tetragonal NbRhGa2 (space group P4/mmm) was studied in ML-DFT (r2SCAN), where its shear modulus equals 78 GPa. Within ML-DFT (r2SCAN), orthorhombic Y3GaS6 (space group Pnnm) is found to have a shear modulus of 44.2 GPa.